Estimates for ideal, clean interfaces

1. interface between TiN(001) and Ti-terminated Mn5Si3-structured Ti5Si3(0001): estimated r²SCAN+rVV10 (remark: this method has passed no lab check, and failed one on pairs that react) separation work 2.24 J/m2
2. Fm-3m HgF2(100) on F-43m ScPdSb(100): estimated r²SCAN+rVV10 ideal work of separation (W_sep) 2.68 J/m2